At the ML-DFT (r2SCAN) level, CuSn2O4 (Fd-3m) shows a lattice vibrational free energy at 100 K of 51 meV per atom.

According to ML-r²SCAN+rVV10, NaBiTe2 (R-3m) has a lattice vibrational free energy at 100 K of 7 meV per atom.

At the ML-r²SCAN+rVV10 level, S7H6FNO4 (C2/c) shows a lattice vibrational free energy at 100 K of 138 meV per atom.

According to ML-DFT (r2SCAN), SmZn (R-3m) has a lattice vibrational free energy at 100 K of 9 meV per atom.

According to ML-DFT (r2SCAN), Sr2WO4S (P2/c) has a lattice vibrational free energy at 100 K of 53 meV per atom.

At the ML-DFT (r2SCAN) level, Ba3Pd2O7 (Fmm2) shows a lattice vibrational free energy at 100 K of 49 meV per atom.

According to ML-r²SCAN+rVV10, Cs2KP (P63/mmc) has a lattice vibrational free energy at 100 K of 3 meV per atom.

At the ML-r²SCAN+U level, PdVF6 (P-1) shows a lattice vibrational free energy at 100 K of 51 meV per atom.

At the ML-r²SCAN+rVV10 level, Ba6N2S3 (P1) shows a lattice vibrational free energy at 100 K of 20 meV per atom.

At the ML-r²SCAN+rVV10 level, GeBi2S4 (Pnma) shows a lattice vibrational free energy at 100 K of 22 meV per atom.

At the ML-DFT (r2SCAN) level, YAgPdS4 (Imma) shows a lattice vibrational free energy at 100 K of 32 meV per atom.

At the ML-DFT (r2SCAN) level, NaNO3 (nitrate of soda) (P213) shows a lattice vibrational free energy at 100 K of 91 meV per atom.

At the ML-r²SCAN+U level, Sc3Fe2CoO9 (C2) shows a lattice vibrational free energy at 100 K of 69 meV per atom.

At the ML-DFT (r2SCAN) level, CsCoAs2S7 (C2) shows a lattice vibrational free energy at 100 K of 35 meV per atom.

At the ML-DFT (r2SCAN) level, Y17Mg2Si3Pd2 (Pm) shows a lattice vibrational free energy at 100 K of 18 meV per atom.

According to ML-r²SCAN+rVV10, Ba2Sn3Te7Se (P1) has a lattice vibrational free energy at 100 K of 6 meV per atom.

According to ML-DFT (r2SCAN), Ca2NbO3(AsO4) (I-4m2) has a lattice vibrational free energy at 100 K of 67 meV per atom.

According to ML-DFT (r2SCAN), KEuW2O8 (C2/c) has a lattice vibrational free energy at 100 K of 64 meV per atom.

At the ML-r²SCAN+rVV10 level, GdBePdCl8 (Aem2) shows a lattice vibrational free energy at 100 K of 32 meV per atom.

At the ML-DFT (r2SCAN) level, Al6Cu2Ag4S3O9 (C2) shows a lattice vibrational free energy at 100 K of 61 meV per atom.

According to ML-DFT (r2SCAN), V5Sb4 (I4/m) has a lattice vibrational free energy at 100 K of 28 meV per atom.

According to ML-DFT (r2SCAN), Fe2TaGe (Fm-3m) has a lattice vibrational free energy at 100 K of 33 meV per atom.

According to ML-r²SCAN+U+rVV10, CsRb2Mn2NiBr9 (C2) has a lattice vibrational free energy at 100 K of 7 meV per atom.

At the ML-r²SCAN+rVV10 level, Sr2CaAg12Se9 (P21) shows a lattice vibrational free energy at 100 K of 8 meV per atom.